Formula	Space group	Case	Method	Result
GaAl2SnSiP3	R3m	(11-20) surface	ML-DFT (r2SCAN)	r2SCAN E_ad(NH2) -0.7 eV
Li3Ca2PaS6	P-1	-	ML-r²SCAN+rVV10	hole effective mass 2.0 m₀